| crystal | symmetry | system | method | remark | result |
|---|---|---|---|---|---|
| SnSeS | P3m1 | Al on Sn's site, in the growth that favours it most | ML-r2SCAN+rVV10 with HSE06 band edges | further charges may be stable | energy of defect formation with the Fermi level at the gap centre 0.85 eV |
| monolayer GeS on Nb2CS2 | - | - | ML-r2SCAN+rVV10 | - | rigid work of separation 0.35 J m-2 |
| Pnnm CrB4(001)/Cmcm BaPd(010) junction | - | - | ML-r2SCAN+rVV10 | this method failed a lab check | work of separation 1.81 J m-2 |
| tetragonal Y5WIn4 | P4/mmm | - | ML-r²SCAN | - | bare plasma frequency ωpl 3.29 eV |
| interface between a-Zn0.9Ga0.1O1.05 and GaN | - | - | ML-r2SCAN with hybrid band edges | a learned potential made the glass; this method failed a lab check | barrier height for electrons going from GaN to Zn0.9Ga0.1O1.05 -0.58 eV |
| silicon scandium calcium oxynitride glass (Si0.64Sc0.28Ca0.08O0.712N0.712) | - | - | ML-r²SCAN | a learned potential made the glass | static dielectric constant 11.2 |
| monoclinic CuNpSe2 | P2_1/c | - | ML-r²SCAN | - | lattice contribution to the thermal conductivity at 300 K (directional average, single isotope per element, r2SCAN + BTE) 1.36 W m⁻¹ K⁻¹ |
| alpha-Ca3Al2N4 | - | (11-1) face, from the bulk band edges | ML-HSE06 | - | ionization energy 3.59 eV |
| rhombohedral SrSc2S4 | R-3 | (0001) face, from the bulk band edges | ML-HSE06 | - | ionization energy 4.57 eV |
| monoclinic K3ScSb2Se6 | C2/m | Sb monovacancy (V_Sb), in the growth that favours it most | ML-r2SCAN with HSE06 band edges | further charges may be stable | energy of defect formation with the Fermi level at the gap centre -0.27 eV |
| LiBeAs | P41212 | interstitial H, in the growth that favours it most | ML-r2SCAN with HSE06 band edges | further charges may be stable | energy of defect formation with the Fermi level at the gap centre 1.73 eV |
| RbAg11B2P2(PO4)4 | Imm2 | - | ML-HSE06 | - | estimated bandgap energy 0.22 eV |